A fitted model's guesses for materials that may not exist (not calculations):

Task: estimate the ML-HSE06 result for monoclinic Cs2Al7Si10As13 (P2/m).
Answer: electronic contribution to the dielectric constant 8.0